Estimates, from a fitted model

# ML-estimated Debye temperature θ_D [kelvin]; ML-estimated melting temperature [kelvin]
Hf4 O1 Sn2: 220 2000
NaAl0.98Ga0.02Si: 380 1000
Yb0.5Ca0.5: 150 1000
CNbTaN3: 610 2200
Eu2Ir1.6Pd0.4O7: 350 1700
Co2Si5Ir4: 370 1600
Lu5P2O12: 400 2200
Hf4 Ru2 S1: 240 2100
ZrSb1.53Bi0.05Se0.39: 290 1700
Mg13 Ni1: 390 810
NaN2Ge: 530 1400
Cd1 Ce3: 140 920
Nb0.76Ta0.04CoSb: 370 1600
Al1 Co1 Ru1 Ti1: 550 2000
Bi2 Ir2 Sr1: 140 1400
Ge2 N1: 380 1100
B2 Mo1 Rh2: 450 1900
Fe0.9Ni0.1: 420 1600
Ni0.37Mo0.63: 450 1900
Rb0.2Al0.98Si1.8Ga0.014: 460 1200
As2 Mg2 Sr1: 350 1800
La3 Ru8 Si6: 380 2000
Ba0.88Sn5Sr0.12: 180 790
GeSbPt: 310 1300
Sr2Ag0.98Zn0.02O3: 380 1800
Ge4Au9: 150 790
As3 Ba1 In4 Mn2 P3: 230 1200
As2 Eu1 Ir2: 210 1700
Ce1 Fe4 Na3 P23: 530 1200
Pb0.21Sn0.6Se0.4Te0.79: 160 860
Cd1 O3 Zr1: 430 2100
La1 S4 Sb1: 240 1200